Throughout this document, values are a machine-learned model's estimates of what the named functional would produce, not calculations or measurements. Some random noise has been added.

With ML-HSE06, the neutral binding energy (referenced to the two isolated neutral defects, positive if pairing is favoured) for one Au atom in place of a host Zr atom with Sb on the Zr sublattice as its nearest neighbour in monoclinic ZrO2 is 3.56 eV.
As for Mg(0001) in contact with Ti2N(111) (anti-rutile structure) across an interface containing an amount of Cr equivalent to 1/3 ML (remark: this method has passed no lab check, and failed one on pairs that react), the relaxed separation work with ML-r2SCAN+rVV10 comes out at about 2.14 J/m².
The ML-r2SCAN number for the solute segregation energy (energy with the dopant at its preferred interface site less that with it in the semiconductor) of an interstitial Ta atom at the interface of SiGe(001) with an overlayer of Ca5Ge3 (remark: an idealized interface) is about -1.18 eV.
We consider the 1NN complex of a single Fe interstitial with Bi occupying one O site in bixbyite In2O3, for which the ML-HSE06 pair stabilization energy (energy saved by combining two neutral defects into a neutral complex) is 0.6 eV.
Property: impurity-modified work of separation; system: TiAl(101) on Ti-ended Mn5Si3-type Ti5Si3(0001) with 3.1 N atoms per square nanometre trapped beneath the film (remark: not checked against measurements); ML-r2SCAN value: about 2.6 J/m2.
For the 1NN complex of an extra Ag atom between lattice sites with vanadium on the Si sublattice in ZrSiO4, the neutral-pair binding energy at the ML-HSE06 level of theory is 0.4 eV.
For substitutional Zn on the Si site where ZrIr2 meets Si(001) (remark: an idealized interface), the segregation energy (final minus initial energy as the dopant leaves the semiconductor interior for the best interface site) expected from ML-r2SCAN is -1.70 eV.
Checked the ML-HSE06 pair binding energy (energy of the isolated neutral defects minus that of the neutral pair) for a single Zr atom replacing Ga with S on the O sublattice as its nearest neighbour in β-Ga2O3 and got -0.9 eV.
Our ML-r2SCAN+rVV10 estimate of the film-substrate work of separation (including relaxation, with the impurity remaining on the surface where it is more stable) for the CuZn(110)/CuAl2-type Ni2B(101) interface with a sheet density of 4.2e14 B atoms per cm² (remark: this method has passed no lab check, and failed one on pairs that react) is 3.2 J/m2.
For a system consisting of the Na-on-Ge substitution with the B_i defect as its nearest neighbour in Ge (Fd-3m), the ML-HSE06 pairing energy (isolated neutral defects minus neutral pair, positive if bound) is 4.32 eV.
Based on ML-r2SCAN+rVV10, the relaxed separation work for an overlayer of W(110) on Ta2B(101) (CuAl2 structure) with an amount of B equivalent to 3/4 ML at the buried interface (remark: this method has passed no lab check, and failed one on pairs that react) is estimated at 5.6 J/m².
For Ge with Ag at a site normally held by Ge sitting right next to a vacancy (remark: all defects neutral), the binding energy at the ML-HSE06 level of theory is about 1.6 eV.
Based on ML-r2SCAN+rVV10, the work of adhesion (energy per area to part the interface into relaxed surfaces, leaving the impurity where the energy is lower) for the Na(110)/OsB2(110) (ruthenium diboride structure) interface after the addition of 10.7 Si atoms per square nanometre (remark: this method has passed no lab check, and failed one on pairs that react) is estimated at about 1.6 J/m².
With exchange and correlation described by ML-r2SCAN, the best-site segregation energy for the In/Si(110) interface with a single Sc interstitial (remark: an idealized interface) is -2.1 eV.
System: an interstitial H atom with the H-on-Ge substitution as its nearest neighbour in SiGe, ordered as zinc blende (the real alloy is random); functional: ML-HSE06; pair binding energy (neutral charge states, negative if unbound): 2.75 eV.
Question: For one N atom in place of a host Ge atom and Nb substituting for Si on neighbouring sites in SiGe, what is the binding energy (cost of moving the two defects far apart, all species neutral) in ML-HSE06? Answer: 2.39 eV.
